## N in Cu at 400 K
ML-DFT-r2SCAN results
free energy of segregation to grain boundaries: -0.68 eV

## SrO$_2$ (C2/c), point defect $\mathrm{N_{O}}$
ML-r²SCAN with HSE06 band edges results
remark: further charges may be stable
transition level above valence band (+1/0): 1.43 eV

## PbSnF6 (R-3)
ML-DFT-HSE06 results
electronic permittivity: 2.44

## amorphous La0.6Zr0.4O1.46N0.16 on GaN
ML-r²SCAN with hybrid band edges results
remark: a learned potential made the glass; this method failed a lab check
electron barrier: 1.52 eV

## amorphous Si46Al38Ti16 oxide
ML-r²SCAN+rVV10 results
remark: a learned potential made the glass
density: 2.72 g/cm³

## amorphous Co54Fe22Si15B9
ML-DFT-r2SCAN results
remark: a learned potential made the glass; the modulus is about 15% above a fully relaxed glass's
Young's modulus: 170 GPa

## LaAl$_{0.5}$Lu$_{0.5}$O$_3$/BiGaO$_3$ heterojunction grown on KTa$_{0.5}$Sb$_{0.5}$O$_3$(001)
an ML model of a dielectric-dependent hybrid + spin-orbit coupling results
remark: this method failed a lab check
electron barrier from the first layer into the second: -2.72 eV

## NbVZn$_2$Ni$_6$Pt$_2$ (P4/mmm)
ML-DFT-r2SCAN results
formation energy: -0.32 eV/atom

## Hg$_3$Ga$_4$O$_9$ (Cmm2)
an ML model of a calculation of effective masses (r²SCAN on HSE06's structure, without spin-orbit coupling) results
mean hole mass: 4.2 mₑ

## IrTaO$_4$ (Cmmm)
ML-DFT-r2SCAN results
remark: without LO-TO splitting
highest zone-center phonon frequency: 823 cm-1

## Ba(OH)Cl (P6$_3$mc)
ML-GW (G0W0 from r²SCAN) results
estimated band gap: 7.85 eV

## Sr$_5$Mn$_5$Ge$_4$Pb$_6$I$_{16}$Br$_{24}$ (P1)
ML-r²SCAN+U+rVV10 results
hole mass: 2.18 m_e

## Ba4GeAs4 (P-43n)
ML-DFT-r2SCAN results
bulk modulus: 38.8 GPa

## melt-quenched amorphous 90Y$_2$O$_3$–10Al$_2$O$_3$ (mol%)
ML-r²SCAN+rVV10 results
remark: a learned potential made the glass
Young's modulus: 113 GPa

## BaAs$_2$Rh$_2$O (Amm2)
ML-DFT-r2SCAN results
plasma frequency: 2.70 eV

## La2MgCd13Te16P2Se6 (P-3)
ML-r²SCAN+rVV10 results
estimated band gap: 0.82 eV